Machine-learning estimates, not calculations

According to ML-estimated r2SCAN+rVV10, C15 YNi₂ (110) with a cubic Ir (110) overlayer has an ideal work of separation of 4.99 J m-2.
According to ML-estimated r2SCAN+rVV10, P-3m1 HfS2(0001) on Fm-3m SrS(100) has an ideal work of separation of 0.36 J m-2.
At the ML-estimated r2SCAN+rVV10 level, WC-type MoP (10-10) with a hexagonal LaCu₂ (10-11) overlayer shows an ideal work of separation of 2.76 J m-2.
At the ML-estimated r2SCAN+rVV10 level, tetragonal FePt (001) with a cubic Pd₃Sn (100) overlayer shows an ideal work of separation of 4.87 J m-2.
According to ML-estimated r2SCAN+rVV10, P63/mmc Pt2Si3(0001) on F-43m BAs(111)A (remark: this method failed a lab check: work of separation) has an ideal work of separation of 2.56 J m-2.
According to ML-estimated r2SCAN+rVV10, cubic TaC (100) with a hexagonal TaB₂ (10-11) overlayer has an ideal work of separation of 2.25 J m-2.
At the ML-estimated r2SCAN+rVV10 level, Pm-3m NdZn(111) on F-43m BN(111)A (remark: this method failed a lab check: work of separation) shows an ideal work of separation of 2.98 J m-2.
At the ML-estimated r2SCAN+rVV10 level, tetragonal CuAl₂ (110) with a bcc Li (110) overlayer shows an ideal work of separation of 1.91 J m-2.
According to ML-estimated r2SCAN+rVV10, tetragonal NiSi₃P₄ (102) with an orthorhombic OsP₂ (010) overlayer has an ideal work of separation of 2.53 J m-2.
At the ML-estimated r2SCAN+rVV10 level, orthorhombic NbB (001) with an orthorhombic V₃B₄ (110) overlayer shows an ideal work of separation of 4.11 J m-2.
According to ML-estimated r2SCAN+rVV10, P4132 Mo3Al2C(100) on Cmcm TiSi2(010) has an ideal work of separation of 4.05 J m-2.
According to ML-estimated r2SCAN+rVV10, rhombohedral SrCeN₂ (10-14) with a cubic K₂Se (110) overlayer has an ideal work of separation of 0.67 J m-2.
According to ML-estimated r2SCAN+rVV10, cubic KMgF₃ (110) with an orthorhombic CsPbBr₃ (010) overlayer has an ideal work of separation of 0.41 J m-2.
At the ML-estimated r2SCAN+rVV10 level, rhombohedral Bi (01-12) with a CrB-type TaB (001) overlayer shows an ideal work of separation of 2.22 J m-2.
At the ML-estimated r2SCAN+rVV10 level, cubic ZrB₁₂ (100) with a cubic LaRh₂ (110) overlayer shows an ideal work of separation of 3.64 J m-2.
At the ML-estimated r2SCAN+rVV10 level, orthorhombic Pd₇Se₄ (100) with a hexagonal Ti (10-11) overlayer shows an ideal work of separation of 4.23 J m-2.
At the ML-estimated r2SCAN+rVV10 level, a film of Al₃Sc (111) on Ti-terminated Ti₂GaC (0001) (remark: this method has passed no lab check, and failed one on pairs that react) shows an ideal work of separation of 3.68 J m-2.
At the ML-estimated r2SCAN+rVV10 level, trigonal Ta₂C (0001) with an α-Pt₂Si (101) overlayer shows an ideal work of separation of 4.17 J m-2.
According to ML-estimated r2SCAN+rVV10, a film of Ba (110) on BeO (11−20) (remark: this method failed a lab check: a work of adhesion's change between two substrates) has an ideal work of separation of 0.53 J m-2.
According to ML-estimated r2SCAN+rVV10, tetragonal CuGaS₂ (101) with a hexagonal Sm (0001) overlayer (remark: this method failed a lab check: work of separation) has an ideal work of separation of 2.54 J m-2.
At the ML-estimated r2SCAN+rVV10 level, hexagonal Re (0001) with a cubic Cu₃Au (111) overlayer shows an ideal work of separation of 4.22 J m-2.
At the ML-estimated r2SCAN+rVV10 level, Fm-3m Au(111) on R-3m NaYS2(10-11) (remark: this method failed a lab check: work of separation) shows an ideal work of separation of 0.78 J m-2.
According to ML-estimated r2SCAN+rVV10, tetragonal ZrO₂ (001) with a cubic KZnF₃ (100) overlayer has an ideal work of separation of 1.27 J m-2.
At the ML-estimated r2SCAN+rVV10 level, Fm-3m SrO(100) on I4/mmm Ba2SnO4(001) shows an ideal work of separation of 0.49 J m-2.